These calculated values have been blurred a little, so none is exact.

Turning to YOBr/MoS₂ bilayer (remark: this method failed a lab check: barrier for holes), the approximate r2SCAN+rVV10 with HSE06 band edges valence-band edge of MoS₂ above that of YOBr amounts to about 1.8 eV.
Checked the approximate r2SCAN+rVV10 with HSE06 band edges valence-band edge of SnS₂ above that of WSeS for WSeS/SnS₂ bilayer (remark: this method failed a lab check: barrier for holes) and got about -1.32 eV.
Our approximate r2SCAN+rVV10 with HSE06 band edges estimate of the valence-band edge of WSi₂N₄ above that of ScOBr for ScOBr/WSi₂N₄ bilayer (remark: this method failed a lab check: barrier for holes) is about 2.06 eV.
Approximate r2SCAN+rVV10 with HSE06 band edges valence-band edge of InSe above that of MoSTe for MoSTe/InSe bilayer (remark: this method failed a lab check: barrier for holes): -1.7 eV.
Applied to MgI₂/WSe₂ bilayer (remark: this method failed a lab check: barrier for holes), approximate r2SCAN+rVV10 with HSE06 band edges gives the valence-band edge of WSe₂ above that of MgI₂ as about 1.61 eV.
The short answer is that the approximate r2SCAN+rVV10 with HSE06 band edges valence-band edge of BiClTe above that of MoSeTe for MoSeTe/BiClTe bilayer (remark: this method failed a lab check: barrier for holes) is -0.6 eV.
Approximate r2SCAN+rVV10 with HSE06 band edges valence-band edge of SiH above that of ZrSSe for ZrSSe/SiH bilayer (remark: unreliable, as it has next to no gap; this method failed a lab check: barrier for holes): about 1.4 eV.
The approximate r2SCAN+rVV10 with HSE06 band edges prediction for the valence-band edge of WSe₂ above that of BiBrTe of BiBrTe/WSe₂ bilayer (remark: this method failed a lab check: barrier for holes) is about 0.71 eV.
In the case of InOCl on HfS2 (remark: this method failed a lab check: barrier for holes), the valence-band edge of HfS₂ above that of InOCl from approximate r2SCAN+rVV10 with HSE06 band edges is 1.8 eV.
Q: What is the approximate r2SCAN+rVV10 with HSE06 band edges valence-band edge of GaTe above that of WSSe for WSSe/GaTe bilayer (remark: this method failed a lab check: barrier for holes)? A: -0.5 eV.
The entry for HfSSe/Bi₂Te₂S bilayer (remark: this method failed a lab check: barrier for holes) records the approximate r2SCAN+rVV10 with HSE06 band edges valence-band edge of Bi₂Te₂S above that of HfSSe as 0.37 eV.
Method: approximate r2SCAN+rVV10 with HSE06 band edges; property: valence-band edge of WTeS above that of MoTe₂; structure: MoTe₂/WTeS bilayer (remark: this method failed a lab check: barrier for holes); value: -1.02 eV.
The approximate r2SCAN+rVV10 with HSE06 band edges result for the valence-band edge of GaGeTe above that of GaSe of GaSe/GaGeTe bilayer (remark: this method failed a lab check: barrier for holes) is 1.0 eV.
Here the valence-band edge of HfNBr above that of WSTe for WSTe on HfNBr (remark: this method failed a lab check: barrier for holes) is given by approximate r2SCAN+rVV10 with HSE06 band edges as about -2.14 eV.
